# Predictions of a model fitted to DFT for real and hypothetical materials (not simulated directly)

Within ML-HSE06+SOC, the In₀.₆₈₇₅Ga₀.₃₁₂₅As–Al₀.₇₅Ga₀.₂₅As₀.₅Sb₀.₅ heterointerface, strained to In₀.₃₇₅Ga₀.₆₂₅As (001) (remark: this method failed a lab check) is found to have an Ec(Al₀.₇₅Ga₀.₂₅As₀.₅Sb₀.₅) - Ec(In₀.₆₈₇₅Ga₀.₃₁₂₅As) of 1.01 eV.
Within ML-HSE06+SOC, the AlAs₀.₆₈₇₅Sb₀.₃₁₂₅–Cd₀.₄₃₇₅Mg₀.₅₆₂₅S₀.₆₂₅Se₀.₃₇₅ heterointerface, strained to InP (110) (remark: this method failed a lab check) is found to have an Ec(Cd₀.₄₃₇₅Mg₀.₅₆₂₅S₀.₆₂₅Se₀.₃₇₅) - Ec(AlAs₀.₆₈₇₅Sb₀.₃₁₂₅) of -0.57 eV.